# Estimates from a network trained on simulations for known or invented materials

formula & space group & method & ωp [eV] \\
\hline
MgGaAl14 & Amm2 & ML-r2SCAN & 9.23 \\